Formula & Space group & Case & Method & Remark & Result \\
\hline
β-Al0.25Ga1.75O3/β-Al0.5In0.5GaO3 on β-Al1.25Ga0.75O3(001) & - & - & an ML model of a dielectric-dependent hybrid + spin-orbit coupling & this method failed a lab check & VBM of β-Al$_{0.25}$Ga$_{1.75}$O$_3$ relative to β-Al$_{0.5}$In$_{0.5}$GaO$_3$ -0.33 eV \\
NaInTe2 & R3c & - & ML-DFT-HSE06 & - & high-frequency relative permittivity 7.44 \\
tetragonal YSi$_2$ (103) deposited on orthorhombic ZrGeTe$_4$ (010) & - & - & ML-r2SCAN+rVV10 with HSE06 band edges & this method failed a lab check & n-SBH 0.39 eV \\
amorphous Si$_{0.92}$Y$_{0.08}$O$_{1.707}$N$_{0.169}$ & - & - & an ML model of a learned potential & - & density 2.50 g cm⁻³ \\
(01-12)-oriented Al$_3$NiBa$_2$ surface & No. 166 & - & ML-DFT-r2SCAN & - & surface energy per unit area 0.56 J m-2 \\
NiSr$_4$O$_5$ & No. 59 & - & ML-DFT-HSE06 & - & high-frequency relative permittivity 3.64 \\
La4CoAsRhSe5 & Cm & - & ML-DFT-HSE06 & - & predicted VBM–CBM gap 0.29 eV \\
H$_{14}$Pb$_7$C$_7$N$_6$O$_2$ & No. 160 & - & ML-DFT-HSE06 & - & high-frequency relative permittivity 5.09 \\
AuCr on top of a-SiO$_2$ & - & - & ML-DFT-r2SCAN & a learned potential made the glass & unrelaxed W$_{sep}$ 0.29 J m-2 \\
PdMg$_3$S$_8$ & No. 8 & - & ML-DFT-r2SCAN & - & static dielectric constant κ 11.7 \\
CrV$_2$O$_6$·4H$_2$O & No. 15 & - & ML-r2SCAN+U and HSE06 & - & static dielectric constant κ 7.1 \\
MnPb$_2$TeO$_6$ & No. 12 & - & ML-r2SCAN+U & - & hole mass 2.72 m0 \\
TeS4O14 & C2/m & - & ML-r2SCAN+U & - & high-frequency relative permittivity 2.95 \\
In$_x$Ga$_{1-x}$As (x = 0.5625)/InAs$_{1-x}$Sb$_x$ (x = 0.25) heterostructure on GaSb(001) & - & - & ML-HSE06 + spin-orbit coupling & this method failed a lab check & VBM of In$_{0.5625}$Ga$_{0.4375}$As relative to InAs$_{0.75}$Sb$_{0.25}$ -0.13 eV \\
monolayer BiOCl on Au(100) & - & - & ML-r2SCAN+rVV10 & - & unrelaxed work of adhesion 0.40 J m-2 \\
Cr$_2$Sr$_3$O$_6$ & No. 2 & - & ML-r2SCAN+U and PBEsol+U & - & high-frequency relative permittivity 4.70 \\
1L WSSe (Se side down) supported on Td-WTe$_2$ & - & - & ML-r2SCAN+rVV10 with HSE06 band edges & this method failed a lab check & n-SBH 1.26 eV \\
AlZr$_5$Sb$_3$ & No. 193 & - & ML-DFT-r2SCAN & - & E$_{form}$ -0.81 eV atom⁻¹ \\
Pt$_2$PdHg$_4$Ga$_2$ & No. 12 & - & ML-DFT-r2SCAN & - & predicted VBM–CBM gap 0.00 eV \\
LiNi2Al4 & R-3m & (01-12) surface & ML-RPBE & - & DFT (RPBE) adsorption energy for C* 2.71 eV \\
SiC (carborundum) & No. 160 & phosphorus substitutional on silicon & ML-r2SCAN with HSE06 band edges & further charges may be stable & E(0/+) - E$_{VBM}$ 2.77 eV \\
KMoF7 & R3 & F vacancy & ML-r2SCAN+rVV10 with HSE06 band edges & further charges may be stable & E(0/+) - E$_{VBM}$ 3.45 eV \\
fcc Rh (110) deposited on orthorhombic PbZrO$_3$ (100) & - & - & ML-r2SCAN+rVV10 with HSE06 band edges & this method failed a lab check & n-SBH 2.12 eV \\
interface between Mo (110) and BeAl$_2$O$_4$ (100) & - & - & ML-r2SCAN+rVV10 & this method failed a lab check & W$_{sep}$ 1.90 J m-2 \\